Properties predicted by machine learning for materials that may not exist (not calculations):

crystal	symmetry	theory	result
FrHoS₂	P6₃/mmc	ML-r2SCAN and r2SCAN+rVV10	R (below Eg) 0.140
La₃CuGeS₇	P6₃	ML-DFT-r2SCAN	conduction-band effective mass along c 0.72 m_0
BaPt2Zn3	C2/m	ML-DFT-r2SCAN	Q_LSP (−ε′/ε″) at 633 nm 0.55
Hf₅Mg₄NbCu₄Ge₈	Fm-3m	ML-DFT-r2SCAN	lightness in the CIE L*a*b* color space 75.8